Approximate values from a learned model for real and hypothetical materials (not simulated directly)

ML-r²SCAN gives MnAmOSe in C2/c a real part of the dielectric function at 633 nm of 6.
ML-r²SCAN predicts that CaNi5Al7 in Imm2 has a real part of the dielectric function at 633 nm of -4.
ML-r²SCAN predicts that LaPd4CuZn2 in R-3m has a real part of the dielectric function at 633 nm of -8.
ML-r²SCAN gives Ca2PtMg in Amm2 a real part of the dielectric function at 633 nm of -8.
ML-r²SCAN predicts that MoNb5Au2 in P-4m2 has a real part of the dielectric function at 633 nm of -6.
ML-r²SCAN gives La2Ni3Si in Fmmm a real part of the dielectric function at 633 nm of -7.
ML-r²SCAN predicts that Ni3Pt2Si in Cmmm has a real part of the dielectric function at 633 nm of -9.
ML-r²SCAN predicts that Ti4GeC3 in P6_3/mmc has a real part of the dielectric function at 633 nm of 4.
ML-r²SCAN predicts that Zr3PdIn4 in P4/mmm has a real part of the dielectric function at 633 nm of 3.
ML-r²SCAN gives Ca2PdPt2 in Immm a real part of the dielectric function at 633 nm of 1.
ML-r²SCAN predicts that Pd2TaFe3 in P4/mmm has a real part of the dielectric function at 633 nm of -6.
ML-r²SCAN+rVV10 predicts that Y2SP4 in P-4m2 has a real part of the dielectric function at 633 nm of 4.
ML-r²SCAN gives CuAuSn in F-43m a real part of the dielectric function at 633 nm of -13.
ML-r²SCAN+rVV10 gives Y4C2AsSi in P-6 a real part of the dielectric function at 633 nm of 4.
ML-r²SCAN predicts that Cu7GeSn4 in P-1 has a real part of the dielectric function at 633 nm of -18.
ML-r²SCAN predicts that Hf2Ni2C3 in C2/m has a real part of the dielectric function at 633 nm of 2.
ML-r²SCAN predicts that RhPt4Pd3 in I4/mmm has a real part of the dielectric function at 633 nm of -24.
ML-r²SCAN predicts that LaRh2Ge2 in P4/nmm has a real part of the dielectric function at 633 nm of -2.
ML-r²SCAN predicts that Sr2Ir5P4 in Fmmm has a real part of the dielectric function at 633 nm of 6.
ML-r²SCAN predicts that ScZrAs2 in I41/amd has a real part of the dielectric function at 633 nm of 8.
ML-r²SCAN gives Ca4Ni3Ag in Pmm2 a real part of the dielectric function at 633 nm of -3.
ML-r²SCAN gives LaCu8Al4 in I4/mmm a real part of the dielectric function at 633 nm of -8.
ML-r²SCAN predicts that Ca3Pd8Ag in R3m has a real part of the dielectric function at 633 nm of -8.
ML-r²SCAN gives Al3Ir4Sn4 in I-43m a real part of the dielectric function at 633 nm of 14.